Compound	Symmetry	Functional	Electronic permittivity
V₂Ni₃O₈	Cmce	ML-r2SCAN	5.1